TiSr₆O₈ (space group Fm-3m) / ML-DFT (r2SCAN) / ε_inf 3.52
Cd₂TeS (space group P-4m2) / ML-HSE06, on the structure from r2SCAN+rVV10 / optical dielectric constant ε∞ calculated with HSE06 6.30
Ru₂Al₃LaO₉ (space group Pnma) / ML-hybrid DFT (HSE06) / ε_inf 5.22
NbCu₂LiS₄ (space group I-4) / ML-DFT (r2SCAN) / ε_elec from r2SCAN 6.51
Cd₃LaH₉ (space group P1) / ML-DFT (r2SCAN) / ε_elec from r2SCAN 5.43
ZrAs₂S₆F₂ (space group P-3m1) / ML-hybrid DFT (HSE06) / ε_inf 5.17
SiSnGeO (space group P21) / ML-HSE06, on the structure from r2SCAN+rVV10 / optical dielectric constant ε∞ calculated with HSE06 10.1
MgGaSe₃ (space group Cc) / ML-hybrid DFT (HSE06) / ε_inf 5.76
CsPO₃ (space group P2₁2₁2₁) / ML-hybrid DFT (HSE06) / ε_inf 2.30
Ta₂CdSr₃O₉ (space group C2) / ML-DFT (r2SCAN) / ε_inf 4.12
Y2Ga2Te3S3 (space group Pnma) / ML-r2SCAN and PBEsol / ε_inf 8.4
C₁₆H₂₈N₂O₄ (space group P-1) / ML-hybrid DFT (HSE06) / ε_inf 2.48
Ca₂ZnMgSe₄ (space group I-42m) / ML-DFT (r2SCAN) / ε_elec from r2SCAN 4.74
MgCaK₂As₂ (space group P-4m2) / ML-r2SCAN and r2SCAN+rVV10 / ε_inf 5.67
FeIn₃Mn₄P₈O₃₂ (space group C2/m) / ML-hybrid DFT (HSE06) / ε_inf 3.24
Zr₃GeO₈ (space group P2/m) / ML-r2SCANh / ε_inf 4.55
Cr12H22BaO14 (space group C2) / ML-r2SCAN and r2SCAN+rVV10 / ε_inf 4.58
CrK₃Cl₆ (space group P-31c) / ML-r2SCAN+U and HSE06 / ε_inf 2.55
Zn₂As₂Se₆ (space group R-3) / ML-r2SCAN and r2SCAN+rVV10 / ε_inf 8.9
Sr6Ca6LaGaAs10 (space group P63/mcm) / ML-DFT (r2SCAN) / ε_elec from r2SCAN 8.6
RuBO₃ (space group R-3) / ML-hybrid DFT (HSE06) / ε_inf 6.20
SnCr₆K₆Ge₂S₁₈ (space group P1) / ML-hybrid DFT (HSE06) / ε_inf 5.08
RhSnSbO6 (space group Cmmm) / ML-DFT (r2SCAN) / ε_elec from r2SCAN 5.42
In₂Cd₃Te₆ (space group C2) / ML-DFT (r2SCAN) / ε_elec from r2SCAN 8.1
AlCuGe₂N₄ (space group Pc) / ML-DFT (r2SCAN) / ε_elec from r2SCAN 5.98
CrYTeO₆ (space group P-31c) / ML-r2SCAN+U and HSE06 / ε_inf 3.81
CuCd₂MnNa₃Cl₁₀ (space group R3m) / ML-hybrid DFT (HSE06) / ε_inf 2.92
Gd₂GeO₅ (space group Pnma) / ML-r2SCAN and HSE06 / ε_inf 3.73
Cu2ZnMn(AsO4)2 (space group P21/m) / ML-hybrid DFT (HSE06) / ε_inf 3.70
TiCa₃BaAs₄ (space group P-43n) / ML-HSE06, on the structure from r2SCANh / optical dielectric constant ε∞ calculated with HSE06 7.90
Nb₂Ba₂O₇ (space group Cmcm) / ML-hybrid DFT (HSE06) / ε_inf 4.27
MoScO₃N (space group P-1) / ML-DFT (r2SCAN) / ε_elec from r2SCAN 6.05